Estimates, from a fitted model

ML-estimated refractive index:
Al5Pr3O12 1.89
F2 1.41
Mo2TiCu2O14H12 1.93
AgYO2 2.10
LuNdBa4Te2O5 2.30
Sn6Ga2Zn3Sr3O21 1.94
Pb3FeBr2Cl6 2.10
InGdSr2Te5 2.91
PbZr0.54Ti0.46O3 2.50
K2ZnCl4H4O2 1.54
ZnGaSiO4(OH) 1.72
PbMoSe4 3.77
Na2PNO2 1.60
Ga2CrSbO7 2.04
Rh4InNaO8 2.70
InO (F-43m) 2.32
Mn0.493Fe2.413Ni0.06O4 2.44
potassium trifluoromethanolate 1.34
CoCsCl4 1.71
Ca2MgAs2H4O10 1.68
KFeSi2O6 1.70
CaCl2(H2S)2 1.76
thallous carbonate 2.08
orthorhombic KHgCl3Li4Te2 (Pnma, no. 62) 1.99